Rough figures, taken from calculations and perturbed at random.

Here the average segregation energy per defect for a (10-14) grain boundary in ruthenium doped substitutionally with fluorine at the site of small local atomic volume is given by approximate DFT-r2SCAN as -2.73 eV.
Q: What is the approximate r2SCAN (VASP, relaxed) segregation energy relative to the bulk for Se replacing Si in the amorphous Ti0.50(Si,Ge)0.50 contact film on Si0.5Ge0.5 (site 20, 6 Ti and 1 Si neighbors, wide sample 9)? A: about -2.61 eV.
At the approximate DFT-HSE06 level, the E_bind for neutral pair from neutral constituents (> 0 is attractive) for the sulfur-oxygen pair (S_N–O_N) in BN (No. 216) is about 1.69 eV.
For reference, the approximate PBE0 (0/+1) charge transition level above the VBM for the titanium-magnesium pair (Ti_Al–Mg_Al) in sapphire (Al2O3) is 0.13 eV.
As for B on Al's site next to interstitial N in wurtzite AlN (P63mc) (remark: the host may rearrange around B_Al–N_i(-3); B_Al–N_i(-3) may not be converged), the metastable (-3/-2) charge transition level above the VBM with approximate DFT-HSE06 comes out at about 4.9 eV.
In approximate DFT-HSE06, the metastable (-1/0) charge transition level above the VBM associated with the scandium-nitrogen pair (Sc_Zr–N_O) in monoclinic ZrO2 (No. 14) (remark: N_O–Sc_Zr(0) is lower with its parts further apart) is about 2.41 eV.
Note that the approximate DFT-HSE06 metastable (+2/+3) charge transition level below the CBM for the gallium-aluminum pair (Ga_i–Al_Ga) in GaN (remark: Al_Ga–Ga_i(+3) has rearranged away from the named sites) is about 1.02 eV.
The approximate DFT-HSE06 metastable (-2/-1) charge transition level below the CBM for Al on Ti's site next to Y on Ti's site in anatase TiO2 (I41/amd) is about 2.8 eV.
For the E_bind for C_O•••• + H_i• → (C_O–H_i)••••• (> 0 is attractive) of the hydrogen-carbon pair (H_i–C_O) in ordered Hf0.5Zr0.5O2 (No. 7, ordered alloy structure) (remark: the host may rearrange around C_O(+4)), approximate DFT-HSE06 yields about -0.09 eV.
Method: approximate DFT-HSE06; property: (-1/0) charge transition level above the VBM; structure: C on As's site next to a vacancy of Ga in zinc-blende GaAs (F-43m) (remark: C_As–v_Ga(0) can rearrange into a lower defect; the host may rearrange around C_As–v_Ga(0); C_As–v_Ga can rearrange into a lower defect); value: 0.29 eV.
